Within ML-r2SCAN+rVV10, quasi-harmonic to first order, Zr₁₀Hf₃Sn₃ [P-62m] is found to have a mean linear thermal expansion coefficient at 300 K from r2SCAN of 7.4 ×10⁻⁶ K⁻¹.